Provenance: each value below was estimated by a machine-learned model emulating the named method, and none was calculated or measured. Some random noise has been added.

Here the best-site segregation energy for Be occupying one Si site at the Si(001) face beneath a layer of CaAl2 (relaxed from COD 1010450) (remark: an idealized interface) is given by surrogate r2SCAN as -1.60 eV.
[surrogate r2SCAN] The dopant segregation energy (best interface site relative to the semiconductor interior, negative if the interface is preferred) for an interface between Sc3Si5 and Ge(001) containing Te on the Ge sublattice (remark: an idealized interface) is -2.2 eV.
Result for Mn at an interstitial site at the buried interface of amorphous Ga0.7La0.3O1.5-covered Si(001) (remark: an idealized interface; a learned potential made the glass), surrogate r2SCAN level, segregation energy (final minus initial energy as the dopant leaves the semiconductor interior for the best interface site): 0.2 eV.
With surrogate r2SCAN, the segregation energy for the Pd2Ge (Fe2P type)/SiGe(001) heterointerface hosting one Co atom in an interstitial position (remark: an idealized interface) is about -1.51 eV.
[surrogate r2SCAN] The segregation energy (energy change on moving the dopant from inside the semiconductor to its most stable interface site) for Mg substituting for Si at the VGe2/Si(110) interface (remark: an idealized interface) is about -2.4 eV.
Entry for the Al_Si substitutional defect at an interface site in the amorphous Ta0.7Ga0.3O2.2/Si(001) stack (remark: an idealized interface; a learned potential made the glass): surrogate r2SCAN best-site segregation energy = -1.12 eV.
If you need the segregation energy (dopant energy at the best interface site minus that inside the semiconductor) for Ta at an interstitial site placed at the Ag3Sb-on-Si(111) interface (remark: an idealized interface), surrogate r2SCAN gives -1.75 eV.
